Surrogate-model predictions

delafossite PtCoO2(0001)/hexagonal NbN(10-11); ML-estimated r²SCAN+rVV10; work of separation 5.61 J m-2
R-3m Bi2Te3(0001) on P42/mnm TiO2(100); ML-estimated r²SCAN+rVV10; work of separation 0.21 J m-2